# Values estimated by a neural network for materials that may not exist (not simulated directly)

ML-r2SCAN+D4 run on Cu(NO3)2 (copper dinitrate) (space group P-3, trigonal), (0001) surface finished: IP = 7.30 eV
ML-DFT (r2SCAN) run on CdAl2S4 (space group P21), (100) surface finished: IP = 6.78 eV